All values below are estimates from a machine-learned model of what the named method would give, not calculations or measurements. Some random noise has been added.

The ML-r2SCAN data give the energy of segregation (dopant at the optimal interface site minus dopant in the semiconductor) for W at an interstitial site at the MoNi$_3$ (relaxed from COD 1522820)/Si(110) interface (remark: an idealized interface) as -2.30 eV.
Property: separation energy per unit area (after relaxation, impurity kept on the side that minimizes the energy); system: SnO$_2$(101) (rutile type) covered first with 1.1e15 B atoms per square centimetre and then with Au(111) (remark: this method failed a lab check: a work of adhesion's change between two substrates); ML-r2SCAN+rVV10 value: 1.61 J/m2.
For Na at an interstitial site bound to the dopant-decorated vacancy In3V in diamond cubic Si (Fd-3m) (remark: all defects neutral), ML-HSE06 gives the binding energy of the added interstitial as 1.63 eV.
If you need the binding energy of the complex for neutral defects (energy released on pairing) for the Ru_Ge–Ruᵢ pair in Ge (germanium), ML-HSE06 gives about 1.6 eV.
Next is Na$_2$O(111) (antifluorite type) covered first with 12.5 Cl atoms per square nanometre and then with Mo(110) (remark: not checked against measurements), where ML-r2SCAN puts the relaxed work of separation (impurity left on the energetically preferred surface) at 0.46 J/m2.
Estimated relaxed work of separation (cost per unit area of detaching the film, with the impurity on the more favourable face) for the W(110)/ZrC(110) (rock salt type) boundary decorated with 8.0e14 atoms/cm² of S (remark: not checked against measurements) (ML-r2SCAN): 1.4 J/m2.
The predicted interface segregation energy (lowest-energy interface site minus semiconductor bulk site) for an extra Zn atom between lattice sites where Ni$_3$Ge (Cu3Au type) meets Si(001) (remark: an idealized interface), using ML-r2SCAN, is about -1.4 eV.
ML-r2SCAN predicts the relaxed work of separation (cost per unit area of detaching the film, with the impurity on the more favourable face) for the Sn(100)/CaF$_2$(111) (fluorite type) boundary decorated with 1/3 ML of S (remark: not checked against measurements) to be about 0.18 J/m2.
For a substitutional Pd impurity at the Zr site neighboring a H interstitial defect in monoclinic ZrO2, we find the ML-HSE06 binding energy E_b (neutral pair from neutral constituents, positive = bound) to be 4.7 eV.
What does ML-r2SCAN+rVV10 give for the relaxed work of separation of ReB$_2$(11-20) (rhenium diboride type) coated with RuAl(110), with 4.0 atoms of C per square nanometre at the boundary (remark: this method has passed no lab check, and failed one on pairs that react)? 4.61 J/m2.
For a vacancy with one Sn and two Zn on neighbouring lattice sites in diamond-cubic Ge (Fd-3m), the cluster binding energy (isolated neutral vacancy and dopants minus the neutral cluster) expected from ML-HSE06 is 2.6 eV.
For one Pd atom in an interstitial position where a-Al$_{0.6}$Hf$_{0.4}$O$_{1.7}$ meets SiGe(001) (remark: an idealized interface; a learned potential made the glass), the ML-r2SCAN best-site segregation energy is 0.24 eV.
ML-r2SCAN | the Be(0001)/B-terminated NbB$_2$(0001) (aluminium diboride type) junction incorporating an amount of N equivalent to 1/2 ML (remark: not checked against measurements) | relaxed adhesion energy (work per area to split the interface, minimized over which surface keeps the impurity) | about 0.2 J/m2
